A fitted model's guesses for materials that may not exist (not calculations)

## SmH(OH) (P4/nmm), (211) surface
ML-r2SCAN results
remark: 4f levels left out
ionization energy: 4.48 eV

## Ga3InS6 (R-3), (11-20) surface
ML-r2SCAN results
ionization energy: 6.45 eV